# Predictions of a model fitted to DFT (not simulated directly)

| compound | symmetry | theory | result |
|---|---|---|---|
| FeCu9F2 | P4/mmm | ML-r2SCAN | resistivity–mean free path product along the worst axis 33 ×10⁻¹⁶ Ω m² |
| InAs0.9375P0.0625/aluminum antimonide heterostructure, pseudomorphic on GaSb(001) | - | ML-HSE06 + SOC | predicted bandgap of the second layer 1.5 eV |